| Formula | Space group | System | Method | Remark | Result |
|---|---|---|---|---|---|
| amorphous Zn<sub>21.7</sub>Ga<sub>12</sub>Al<sub>10.6</sub>O<sub>55.7</sub> | - | - | ML-r²SCAN+rVV10 | a learned potential made the glass | Young's modulus 102 GPa |
| LiMg<sub>4</sub>Ru<sub>2</sub>H<sub>13</sub> | P-4c2, No. 116 | - | ML-r2SCAN | - | energy of formation -0.41 eV/atom |
| indium antimonate | P2/c, No. 13 | - | ML-r²SCANh | - | energy of formation -1.70 eV/atom |
| ZnSi(11-20) slab | R3m, No. 160 | - | ML-r²SCAN+rVV10 | - | work function 4.52 eV |
| YCo<sub>5</sub>P<sub>2</sub> | Immm, No. 71 | - | ML-r2SCAN | - | energy of formation -0.55 eV/atom |
| ZnS<sub>1−x</sub>Se<sub>x</sub> (x = 0.6875)/Al<sub>0.75</sub>Ga<sub>0.25</sub>As<sub>0.875</sub>P<sub>0.125</sub> on a (110) GaAs substrate | - | - | ML-HSE06 + spin-orbit coupling | this method failed a lab check | electron barrier from the first layer into the second 0.29 eV |
| Co<sub>3</sub>Si(210) slab | Pm-3n, No. 223 | - | ML-r2SCAN | - | surface energy 2.13 J/m2 |
| In<sub>0.4375</sub>Ga<sub>0.5625</sub>As<sub>0.3125</sub>Sb<sub>0.6875</sub>/In<sub>x</sub>Al<sub>1−x</sub>Sb (x = 0.0625) on a (001) InAs substrate | - | - | ML-HSE06 + spin-orbit coupling | this method failed a lab check | electron barrier from the first layer into the second 0.81 eV |
| La<sub>4</sub>Al<sub>2</sub>Tl<sub>3</sub>Fe<sub>6</sub>Se<sub>19</sub> | Cmcm, No. 63 | - | ML-r²SCAN+rVV10 | without LO-TO splitting | top optical phonon 384 cm-1 |
| Al (110)/Xe (111) interface | - | - | ML-r²SCAN+rVV10 | this method failed a lab check | work of separation 0.16 J/m² |
| amorphous Si–Ti–O–N (31.6 at.% Si, 4.7 at.% Ti, 45.9 at.% O and 17.8 at.% N) | - | - | an ML model of a learned potential | - | density 2.61 g/cm³ |
| orthorhombic SrZrO<sub>3</sub> (001) deposited on LaBr<sub>3</sub> (10-10) | - | - | ML-r²SCAN+rVV10 with HSE06 band edges | - | valence offset (film less substrate) -0.36 eV |
| monolayer Bi2Se3 on CuZn(110) | - | - | ML-r²SCAN+rVV10 with HSE06 band edges | this method failed a lab check | electron barrier -0.81 eV |
| AlV<sub>2</sub>CrGePd | P2<sub>1</sub>/m, No. 11 | - | ML-r2SCAN | - | bulk modulus 123 GPa |
| Sr2CoTeO6 | I4/m | - | ML-HSE06 | - | electronic permittivity 3.84 |
| Ca<sub>4</sub>MgSi<sub>2</sub>N<sub>6</sub> | Fddd, No. 70 | Bi<sub>Mg</sub>, in the growth that favours it most | ML-r²SCAN with HSE06 band edges | further charges may be stable | formation energy with Fermi level in mid gap 1.81 eV |